According to ML-HSEsol, K2BaIn2SnTe7 in I-42m, tetragonal has a static relative permittivity of 11.8.
According to ML-r2SCANh, CaAlNbO5 in Cc, monoclinic has a static relative permittivity of 24.5.